compound & space group & theory & elastic anisotropy index Aᵁ \\
\hline
TlRb$_{2}$SiF$_{7}$ & P4/mbm & ML-r²SCAN & 0.84 \\
CaY$_{2}$Nb$_{2}$ & Cmcm & ML-r²SCAN & 0.60 \\
Na$_{2}$BaAlF$_{7}$ & Imma & ML-r²SCAN & 0.33 \\
Sc$_{4}$NiAu & P-31m & ML-r²SCAN & 0.37 \\
Ag$_{2}$SbSnTe$_{4}$ & P2/m & ML-r2SCAN+rVV10 & 0.95 \\
Ca$_{2}$Ti$_{2}$O$_{5}$Se$_{2}$ & C2/m & ML-r²SCAN & 2.00 \\
Ba$_{5}$CaBi$_{2}$O & P4/mmm & ML-r2SCAN+rVV10 & 0.268 \\
NbNiGa & P321 & ML-r²SCAN & 0.091 \\
SrMnF$_{6}$ & C2 & ML-r²SCAN & 7.5 \\
VFe$_{5}$Sb$_{4}$Ir$_{2}$ & Immm & ML-r²SCAN & 0.74 \\
SrZn$_{2}$MoO$_{6}$ & P2$_{1}$/c & ML-r²SCAN & 0.63 \\
C3Pd2Al & P4/mmm & ML-r²SCAN & 3.1 \\
LaZrNi$_{4}$Ga$_{2}$ & P-6m2 & ML-r²SCAN & 0.41 \\
Y$_{5}$MnAlGe$_{4}$Pd$_{3}$ & Pm & ML-r²SCAN & 0.32 \\
Sc$_{12}$In$_{10}$Ge$_{3}$Sb$_{3}$C$_{6}$ & Fm-3m & ML-r²SCAN & 0.103 \\
C12H14Cl2I4N2Pb & P21/c & ML-r2SCAN+rVV10 & 3.0 \\